Task: estimate the ML-HSE06 result for triclinic NiInO(PrO<sub>3</sub>) [P1, #1] (remark: 4f levels left out).
Answer: estimated SOC-corrected minimum direct gap 3.52 eV

Task: estimate the ML-r2SCAN result for ZrSc2P2 [P-3m1].
Answer: phonon free energy F<sub>ph</sub>(1000 K) -308 meV per atom